## TlTbTe4 [P4/nbm], interstitial H
an ML model of the study of a defect (r2SCAN, against HSE06's band edges) results
remark: further charges may be stable
defect formation energy at mid-gap under the most favorable growth conditions: 1.49 eV